Neural-network predictions for materials that may not exist (not calculations)

Q: What does ML-DFT (r2SCAN) give for Hf3Fe2La3 (P-62m)?
A: The C13 is 42 GPa.

Q: What does ML-DFT (r2SCAN) give for RaLi₂GeS₄ (I4̄2m, tetragonal)?
A: The m_h* along c is 1.40 m_0.

Task: estimate the ML-r2SCAN+rVV10 result for Cs3LaP2S8 (P21).
Answer: hydrostatic bulk modulus 18 GPa

Q: What does ML-DFT (r2SCAN) give for Sr2AsVS6 (C2/m)?
A: The ΔE to next VB (same spin) is 0.103 eV.

Q: What does ML-DFT (r2SCAN) give for Zn₅La₄P (Pmmn, orthorhombic)?
A: The total magnetic moment per atom is 0.012 Bohr magnetons per atom.

Q: What does ML-DFT (r2SCAN) give for HfZr2Pt (P4/mmm)?
A: The solar absorptance α_s (opaque) is 36.7 %.

Q: What does ML-r2SCAN+rVV10 with HSE06 band edges give for Ru(0001) on top of Zn₂SnO₄(010) [spinel (110)] (remark: this method failed a lab check)?
A: The barrier height Φ_Bp is 2.50 eV.

Task: estimate the ML-DFT (r2SCAN) result for Ba3Ru2In (Cmmm).
Answer: universal anisotropic index 1.72

Q: What does ML-r2SCAN+rVV10 with HSE06 band edges give for P6222 NbSi2(10-11) on Pnma YAlO3(100), fit 2 (remark: this method failed a lab check)?
A: The barrier height Φ_Bp is 4.44 eV.

Task: estimate the ML-hybrid DFT (HSE06) result for CoNaN₂S₆ (P1̄, triclinic).
Answer: estimated direct gap E_g^dir 1.90 eV

Task: estimate the ML-r2SCAN+D4 result for YAuSnS3 (Pnma).
Answer: estimated direct gap E_g^dir 1.10 eV

Task: estimate the ML-r2SCAN and HSE06 result for FeF₂ (iron difluoride) (P4₂/mnm, tetragonal).
Answer: index of refraction 1.538

Q: What does ML-r2SCAN+rVV10 give for Sn₂AgSe₃ (Immm, orthorhombic)?
A: The universal anisotropic index is 0.93.

Task: estimate the ML-DFT (r2SCAN) result for Na₃CaC₂O₆Cl (Fd3̄, cubic).
Answer: minimum phonon thermal conductivity 1.24 W/m·K

Task: estimate the ML-r2SCAN+rVV10 result for the Ru(0001)–TiSi-terminated Ti₅Si₃(0001) interface (remark: this method failed a lab check).
Answer: equilibrium wetting angle θ_eq 63 deg

Q: What does ML-DFT (r2SCAN) give for Pt₂RhIn₃ (P4/mmm, tetragonal)?
A: The absorption cross section per unit volume of a small sphere in water from 400 to 700 nm is 22.1 μm²/μm³.

Q: What does ML-r2SCAN+rVV10 give for KScP2S6 (Fdd2)?
A: The C33 is 40 GPa.

Task: estimate the ML-DFT (r2SCAN) result for InNiTa₂ (P4/mmm, tetragonal).
Answer: largest local spin moment inside an integration sphere 0.52 μB

Q: What does ML-hybrid DFT (HSE06) give for U₃Na₂Te₂SeO₁₆ (P3̄, trigonal)?
A: The index of refraction is 1.96.

Q: What does ML-DFT (r2SCAN) give for Sr₆Cu₄Si₃SnRu₂ (P31m, trigonal)?
A: The ρ × λ (worst axis) is 105 ×10⁻¹⁶ Ω m².

Task: estimate the ML-r2SCAN+rVV10 result for MgPNS₂ (P2₁2₁2₁, orthorhombic).
Answer: m_h* along c 3.4 m_0

Q: What does ML-DFT (r2SCAN) give for CaLaFeNbO6 (Pc)?
A: The saturation magnetisation μ_0M_s is 0.000 T.

Task: estimate the ML-r2SCAN+rVV10 result for the ZnTiO₃(0001)/MgF₂(100) interface.
Answer: interface dipole barrier -0.42 eV

Q: What does ML-DFT (r2SCAN) give for Ba10NbCr4Ga2Pt7 (Pmmn)?
A: The atomic volume is 29.4 Å3/atom.

Task: estimate the ML-DFT (r2SCAN) result for Cs₃SeF (R3, rhombohedral).
Answer: max. e31,f (clamped film) 0.196 C m⁻²

Task: estimate the ML-DFT (r2SCAN) result for Ca3Pd2Ge4 (C2/m).
Answer: v_m 2.83 km/s

Q: What does ML-r2SCAN+rVV10 with HSE06 band edges give for the point defect Teᵢ in Cd₂TeSe (R3m, rhombohedral) (under the most favorable growth conditions for the defect) (remark: further charges may be stable)?
A: The formation energy E_f of the defect with charge +1 for a Fermi level at the top of the valence band is 1.64 eV.

Q: What does ML-r2SCAN + SOC give for SnHfTe₃ (Pnma, orthorhombic)?
A: The spin splitting of the valence band is 0.00 meV.

Task: estimate the ML-hybrid DFT (HSE06) result for a (011̄2)-oriented surface of Bi₂FeGaSrO₇ (R3̄c, rhombohedral) (from the bulk band edges).
Answer: electron affinity 2.56 eV

Q: What does ML-HSE06 + SOC give for the Al₀.₈₁₂₅Ga₀.₁₈₇₅P/Al₀.₃₁₂₅Ga₀.₆₈₇₅P heterojunction (substrate: GaAs(001))?
A: The estimated bandgap of Al₀.₈₁₂₅Ga₀.₁₈₇₅P is 1.85 eV.

Q: What does ML-r2SCAN+rVV10 with HSE06 band edges give for the point defect N_I in ZrNI (zirconium nitride iodide) (R3̄m, rhombohedral) (under the most favorable growth conditions for the defect) (remark: further charges may be stable)?
A: The formation energy E_f of the defect with charge +2 for a Fermi level at the top of the valence band is 2.42 eV.

Q: What does ML-DFT (r2SCAN) give for Cu2MgSiTe2S2 (C2) (at 300 K)?
A: The κ_L is 4.7 W/m·K.